Estimates for ideal, clean interfaces

ML-r2SCAN+rVV10 gives Cu(110) [Fm-3m]/NbSe3(10-1) [P21/m] a work of separation of 1.2 J m⁻². ML-r2SCAN+rVV10 predicts that HoS(100) [Fm-3m]/ZrO2(100) [P42/nmc] (remark: this method failed a lab check: work of separation) has a work of separation of 1.3 J m⁻². ML-r2SCAN+rVV10 predicts that BiVO4(010) [Pbcn]/MgGeN2(100) [Pna21] has a work of separation of 1.3 J m⁻². ML-r2SCAN+rVV10 gives C(0001) [P63/mmc]/Mg4Nb2O9(0001) [P-3c1] (remark: this method failed a lab check: work of separation) a work of separation of 0.2 J m⁻². ML-r2SCAN+rVV10 gives ZnPtF6(01-12) [R-3]/Sr3SiO5(110) [P4/ncc] a work of separation of 1.3 J m⁻². ML-r2SCAN+rVV10 predicts that SiC(110) [F-43m]/Sb2Te3(0001) [R-3m] has a work of separation of 0.8 J m⁻². ML-r2SCAN+rVV10 gives InGaSb2(100) [P-4m2] [zincblende (110)]/CuInTe2(103) [I-42d] a work of separation of 0.7 J m⁻². ML-r2SCAN+rVV10 gives VH2(110) [Fm-3m]/ZnGeAs2(101) [I-42d] (remark: this method failed a lab check: work of separation) a work of separation of 1.2 J m⁻².